Machine-learning estimates, not calculations

ML-HSE06 predicts that Li on W's site next to interstitial Li in bulk 2H-WSe2 has a binding energy (attraction positive) for Li_W(-1) + Li_i(+1) → Li_W–Li_i(0) of 0.93 eV. surrogate HSE06 predicts that the Ag-on-C substitution paired with a single Mg atom replacing C at nearest-neighbour distance in diamond has a complex binding energy, Ag_C(0) + Mg_C(0) → Ag_C–Mg_C(0) of 7.91 eV. surrogate HSE06 predicts that Mg substituting for Al next to an extra, interstitial N atom in wurtzite AlN (P63mc) has a fixed-charge binding energy for Mg_Al(0) + N_i(+1) → Mg_Al–N_i(+1) of 1.46 eV. surrogate HSE06 predicts that the Br_O-Cu_i complex in beta-Ga2O3 (C2/m) has a complex binding energy, Br_O(+1) + Cu_i(+1) → Br_O–Cu_i(+2) of -0.21 eV. estimated HSE06 predicts that substitutional Zn on the Ga site paired with one Re atom in place of a host Ga atom at nearest-neighbour distance in wurtzite GaN has a pair binding energy (Re_Ga(+1) + Zn_Ga(-1) → Re_Ga–Zn_Ga(0)) of 0.65 eV. ML-estimated HSE06 gives the Zr_La-H_i pair in hexagonal La2O3 (P-3m1) a binding energy (positive if they attract) (Fermi level at the conduction band's bottom) of 0.03 eV. ML-HSE06 gives substitutional Cu on the Ge site and the B_Ge substitutional defect on neighbouring sites in alpha-Ge an energy lowering upon pairing, B_Ge(-1) + Cu_Ge(-1) → B_Ge–Cu_Ge(-2) of -0.29 eV. ML-HSE06 gives the H interstitial in the first coordination shell of the Fe-on-Zn substitution in zinc-blende ZnTe an energy lowering upon pairing, Fe_Zn(0) + H_i(-1) → Fe_Zn–H_i(-1) of 0.25 eV.